Surrogate-model predictions

We ran ML-predicted HSE06 on La on Hf's site next to interstitial Fe in HfO2 [Pca21] and found that its binding energy E_b for La_{Hf}^- + Fe_{i}^2+ ⇌ (La_{Hf}–Fe_{i})^+ (positive means attraction) is 0.64 eV.